amorphous (TiO2)0.465(GeO2)0.372(La2O3)0.163; ML-r2SCAN meta-GGA (remark: a learned potential made the glass); static dielectric constant 18.4
amorphous Si0.95La0.05O0.25N1.15; ML-r2SCAN meta-GGA (remark: a learned potential made the glass); static dielectric constant 9.0
amorphous (Al2O3)0.527(CaO)0.473; ML-r2SCAN meta-GGA (remark: a learned potential made the glass); static dielectric constant 9.6
amorphous Ga34Mg20Te46 (at.%); ML-r2SCAN meta-GGA (remark: a learned potential made the glass); static dielectric constant 14.8
amorphous N68Si23H9 (2.571 g/cm3); ML-r2SCAN meta-GGA (remark: a learned potential made the glass); static dielectric constant 7.21
amorphous Sb28Ge7Se35Te30; ML-r2SCAN meta-GGA (remark: a learned potential made the glass); static dielectric constant 29.0
amorphous Zr0.73Ba0.15Hf0.12O1.19N0.44; ML-r2SCAN meta-GGA (remark: a learned potential made the glass); static dielectric constant 23.4
amorphous (SiO2)0.472(CaO)0.404(Al2O3)0.124; ML-r2SCAN meta-GGA (remark: a learned potential made the glass); static dielectric constant 8.1
amorphous (Al2O3)0.541(Ga2O3)0.294(GeO2)0.165; ML-r2SCAN meta-GGA (remark: a learned potential made the glass); static dielectric constant 9.5
amorphous Si50Zr50 oxynitride with 17% N; ML-r2SCAN meta-GGA (remark: a learned potential made the glass); static dielectric constant 12.7
amorphous B59Mg25Nb8Ti8 oxide; ML-r2SCAN meta-GGA (remark: a learned potential made the glass); static dielectric constant 7.6
amorphous Zr0.58Hf0.25Si0.12Al0.05O1.07N0.6; ML-r2SCAN meta-GGA (remark: a learned potential made the glass); static dielectric constant 23.2
amorphous Ga14Te36Se50 (at.%); ML-r2SCAN meta-GGA (remark: a learned potential made the glass); static dielectric constant 22.3
amorphous Si0.71W0.29O1.96N0.22; ML-r2SCAN meta-GGA (remark: a learned potential made the glass); static dielectric constant 5.81
amorphous W17Te31Se52 (at.%); ML-r2SCAN meta-GGA (remark: a learned potential made the glass); static dielectric constant 16.7
amorphous Si0.42Al0.23Mg0.23Sr0.12O0.61N0.61; ML-r2SCAN meta-GGA (remark: a learned potential made the glass); static dielectric constant 9.7